# Predictions of a model fitted to DFT

When Zn (0001) in contact with diamond-structured C (110) is calculated with ML-r²SCAN+rVV10 with HSE06 band edges, the electron barrier is 4.01 eV.